Estimates, from a fitted model

ML-estimated highest Γ-point phonon frequency [meV]
K₃In₃As₄ is 28.2
TiSO4 is 145
ErB₄Cr₃O₁₂ is 164
La2Li0.71Cu0.29O4 is 82.0
CsNbGe₃O₉ is 123
Cd₀.₀₄In₀.₉₆Te₀.₀₆As₀.₉₄ is 27.5
Mn₀.₄₇O₂Sb₀.₅₃ is 94.7
BaSrIn₄O₈ is 80.1
K₃Cr₃Si₇O₂₀ is 132
Ni₂C is 91.7
Ba₂₃Tb₆C is 18.3
Cu3Ge4As4 is 35.5
NdPPb₂O₆ is 129
Fe₁.₉₉Cr₀.₀₁O₃ is 79.0
ZnTb₆As₂Cu₂O₁₇ is 100
FeAg(PS₃)₂ is 74.6
Cd₀.₉₈Hg₀.₀₂Cl₂ is 28.7
HBNCl is 434
MgNiAs₂O₇ is 119
NbNiTe4 is 32.1
Nb₃Mg₃N is 70.7
Pr₃B₂Cl₃O₆ is 164
Yb₂Zr₂O₇ (Fd3̄m, no. 227) is 92.8
Ca0.3Ba0.7Ru4Sb12 is 30.1